# Learned estimates of DFT results for materials that may not exist

We ran ML-DFT (r2SCAN) on Sc<sub>3</sub>Au<sub>4</sub>Ga<sub>2</sub> in Amm2 and found that its estimated band gap is 0.00 eV.
When Sc<sub>3</sub>Si<sub>5</sub> in contact with Ge(001) is calculated with ML-r²SCAN with HSE06 band edges (remark: this method failed a lab check), the electron barrier is 0.19 eV.
When the 1L-GaTe/Ru(11-20) interface is calculated with ML-r²SCAN+rVV10, the unrelaxed work of separation is 2.28 J/m².
When substitutional Mn on the Zr site (MnZr) in Ba<sub>2</sub>Zr<sub>7</sub>O<sub>16</sub> in R-3 is calculated with ML-r²SCAN with HSE06 band edges (remark: further charges may be stable), the transition level above valence band (+1/0) is 1.06 eV.